Learned estimates of DFT results for possibly hypothetical materials

ML-DFT (r2SCAN) run on W alloyed with Bi (T = 400 K) finished: free energy of solute segregation to grain boundaries = -2.30 eV
ML-r2SCAN+rVV10 run on amorphous In57Al43 oxide (remark: a learned potential made the glass) finished: density (d) = 5.45 g/cm³
ML-DFT (r2SCAN) run on amorphous Fe83B8Zr9 (remark: a learned potential made the glass) finished: formation energy E_f = 0.07 eV/atom
ML-r2SCAN with HSE06 band edges run on RhSb on a β-Ga2O3(001) substrate (remark: this method failed a lab check) finished: Schottky barrier height for electrons = 1.14 eV